formula  space group  theory  result
Zn2(AsO4)Br  P21/m  ML-r2SCAN+U  bulk-to-shear modulus ratio 2.3
MgZnHfO4  P4122  ML-DFT (r2SCAN)  estimated smallest valence-to-conduction band separation at the same k-point 4.1 eV
CoThNaH$_6$  No. 216  ML-DFT (r2SCAN)  estimated smallest valence-to-conduction band separation at the same k-point 1.0 eV
C$_{24}$H$_{20}$Br$_2$N$_2$Co$_4$  No. 2  ML-r2SCAN+rVV10 shifted to the HSE06 gap  direct optical absorption onset E$_{onset}$ at 1 μm⁻¹ 3.3 eV